# Values estimated by a neural network for real and hypothetical materials (not calculations)

crystal & space group & method & Debye temperature θD [K] \\
\hline
C2LaLiN4 & P21/m & ML-r2SCAN & 399 \\